Machine-learning estimates, not calculations

lanthanum phosphide (100) covered by barium cerate (010); ML-estimated r2SCAN+rVV10; work of separation: 1.44 J/m²